Surrogate-model predictions

cubic iridium(100)/tetragonal dititanium nitride (210) interface by estimated r2SCAN+rVV10 => work of separation 5.66 J/m²
marcasite-type copper diselenide (010)/body-centered tetragonal indium(001) interface by estimated r2SCAN+rVV10 => work of separation 0.9 J/m²
cubic LaNi₂(111)/cubic dititanium carbide (111) interface by estimated r2SCAN+rVV10 => work of separation 2.95 J/m²
I4/m Ti5Se4(110) on Im-3m Na(110) by estimated r2SCAN+rVV10 => work of separation 0.67 J/m²
orthorhombic SrGa₂Te₄(010)/rhombohedral sodium lutetium sulfide (0001) interface by estimated r2SCAN+rVV10 => work of separation 0.81 J/m²
interface between lead(111) and La-terminated X1 oxyorthosilicate-type lanthanum oxyorthosilicate (010) by estimated r2SCAN+rVV10 (remark: this method failed a lab check: a work of adhesion's change between two substrates) => work of separation 0.59 J/m²
P4/nmm LaOF(001) on P63/mmc WS2(0001) by estimated r2SCAN+rVV10 => work of separation 0.44 J/m²
cubic lanthanum dihydride (111)/hexagonal Ta₅N₆(0001) interface by estimated r2SCAN+rVV10 => work of separation 1.55 J/m²
cubic bismuth orthosilicate (100)/tetragonal platinum(II) sulfide (101) interface by estimated r2SCAN+rVV10 => work of separation 0.5 J/m²
Fm-3m ScSb(100) on Pnnm FeP2(101) by estimated r2SCAN+rVV10 (remark: this method failed a lab check: work of separation) => work of separation 1.8 J/m²
fcc lead(100)/orthorhombic Pd₃S(001) interface by estimated r2SCAN+rVV10 => work of separation 2.3 J/m²
Cmce CoGe2(110) on Fm-3m NaBr(110) by estimated r2SCAN+rVV10 (remark: this method failed a lab check: work of separation) => work of separation 0.68 J/m²
P6/mmm LaGa2(0001) on Fm-3m Xe(111) by estimated r2SCAN+rVV10 (remark: this method failed a lab check: work of separation) => work of separation 0.25 J/m²
B20 PdGa(100)/tetragonal titanium aluminide (101) interface by estimated r2SCAN+rVV10 => work of separation 3.09 J/m²
tetragonal InGaAs₂(001) [zincblende (100)]/rhombohedral NaInSe₂(101̄4) interface by estimated r2SCAN+rVV10 => work of separation 0.7 J/m²
C2/m CuAl(11-2) on R-3c NdAlO3(10-14) by estimated r2SCAN+rVV10 (remark: this method failed a lab check: work of separation) => work of separation 1.42 J/m²